- Ni2MoYGe2 (space group P-3m1): ML-r2SCAN meta-GGA Young's modulus of elasticity 184 GPa
- film of BiOI(001) (P4/nmm) on HoHg(100) (Pm-3m): ML-r2SCAN+rVV10 minimum distance across the interface d_min 3.03 Å
- Zr4TaPd2N2 (space group Fd-3m): ML-r2SCAN meta-GGA interband part of Im ε(ω) at a photon energy of 3 eV 12.8
- Au2BaGeS4 (space group I222): ML-r2SCAN+rVV10 vibrational energy at 0 K 33.1 meV per atom
- gallium orthovanadate (space group I-4): ML-r2SCAN+rVV10 electron effective mass along [001] 2.81 m_e
- Ni5In3Al13Y25 (space group Imm2): ML-r2SCAN meta-GGA imaginary permittivity ε″ at 633 nm 18.6
- SnCuLa3Se7 (space group C2/m): ML-r2SCAN+rVV10 shifted to the HSE06 gap static electronic birefringence 0.069
- film of PbZrO3(001) (Pbam) on Al2O3(100) (C2/m), fit 2: ML-r2SCAN+rVV10 minimum distance across the interface d_min 1.93 Å
- IrNiSrP2 (space group I-4m2): ML-r2SCAN meta-GGA small-sphere absorption in water over the 700–1350 nm range 9.1 μm²/μm³
- BaLiSb (space group P63/mmc): ML-r2SCAN shifted to the HSE06 gap+SOC threshold energy for direct absorption of 10 per micrometer 1.92 eV
- Ga2Pd2Al (space group I4/mmm): ML-r2SCAN meta-GGA density ρ 7.99 g/cm^3
- InHf5 (space group P4/mmm): ML-r2SCAN meta-GGA optical reflectivity R at 650 nm 57.2 %
- HfMnO3 (space group R-3), 300 K: ML-r2SCAN+U κ_L 6.6 W m⁻¹ K⁻¹
- SbPtTeO6 (space group P-31c): ML-r2SCAN meta-GGA (remark: probably metallic, and in good metals electrons carry most of the heat) minimum lattice contribution to the thermal conductivity 1.12 W m⁻¹ K⁻¹
- manganese metastannate (space group R-3), 300 K: ML-r2SCAN+U percentage share of four-phonon interactions in the scattering of heat-conducting phonons 6.0
- Ba3V2O8(0001) (R-3m)/GaAs(100) (F-43m) stack, fit 2: ML-r2SCAN+rVV10 with HSE06 band edges conduction band offset ΔE_c (positive if lower in GaAs) 0.37 eV
- melt-quenched amorphous Fe70Nb13B10Co7: ML-r2SCAN meta-GGA (remark: a learned potential made the glass) average bond length 2.582 Å
- NbNaKOF5 (space group P4/nmm): ML-r2SCAN meta-GGA vibrational energy at 0 K 49.5 meV per atom
- film of CsS(101) (Immm) on Ta2GaC(0001) (P63/mmc): ML-r2SCAN+rVV10 minimum distance across the interface d_min 2.49 Å
- TcTlKF6 (space group P-31c): ML-r2SCAN meta-GGA cohesive energy with SOC 4.05 eV atom⁻¹
- Co4ZrB2 (space group Cmmm): ML-r2SCAN meta-GGA transport spin polarisation 50 %
- FeZrP2 (space group Pmc21): ML-r2SCAN meta-GGA interconnect figure of merit ρλ 51.9 ×10⁻¹⁶ Ω m²
- Mg2TlCl5 (space group Cmcm): ML-r2SCAN+SOC CB spin-splitting coefficient α 0.0000 eV Å
- Ca2BN2Br (space group Pnma): ML-r2SCAN meta-GGA α_h 4.8